Properties predicted by machine learning for known or invented materials (not first-principles results)

* Ir2NiGe4 (C2/m): ML-r2SCAN bare plasma frequency ωpl 4.2 eV
* C7H7IN2O3 (P-1): ML-r2SCAN+rVV10 (remark: without LO-TO splitting) top zone-centre optical mode 3274 cm^-1
* amorphous Sb63Ta33Al4 oxide: ML-r2SCAN (remark: a learned potential made the glass) estimated gap with tail states 2.9 eV
* InAg2La6(110) surface (Pm-3m): ML-r2SCAN E_ads(H) from r2SCAN -1.0 eV